Surrogate-model predictions for real and hypothetical materials.

LiSr₂LaTi₄O₁₂ (P4̄2m); ML-r2SCAN shifted to the HSE06 gap; birefringence at long wavelengths 0.0093
intermetallic La₂Pd₂Zn₃ (C2/m); ML-r2SCAN meta-GGA; resistivity times mean free path along best axis 14.2 ×10⁻¹⁶ Ω m²
intermetallic ScMg₂Pt₂ (I4/mmm); ML-r2SCAN meta-GGA; interband ε2 (2 eV) 13.6
rubidium barium chromium telluride Rb₂BaCr₁₂Te₂₀ (P1̄); ML-r2SCAN meta-GGA; magnetisation 0.417 T
barium copper oxide BaCu₂O₃ (Cmmm); ML-PBEsol+U; birefringence 0.755
AlGa7N8 (P-1); ML-r2SCAN meta-GGA; hole density of states mass 2.46 m_e
tin iridium gold oxide SnIrAu₄O₁₀ (P4mm); ML-r2SCAN meta-GGA; largest atomic moment 0.50 μB
magnesium gold fluoride MgAu₂F₁₂ (C2/c); ML-r2SCAN shifted to the HSE06 gap; refractive index at 589 nm (along c) 1.80
intermetallic V₃Fe₅Zn₂ (R3̄m); ML-r2SCAN meta-GGA; interband ε2 (0.75 eV) 49.9
CdZnB14 (Imma); ML-r2SCAN + SOC; valence spin splitting coefficient α 0.0000 eV Å
Ba6Ag3Cu (P21/m), neutral Ag vacancy, Ag-rich; ML-r2SCAN meta-GGA; change of net moment 0.01 μB
BiAsSe3 (P21/m); ML-r2SCAN+rVV10; predicted gap slope with log volume 0.97 eV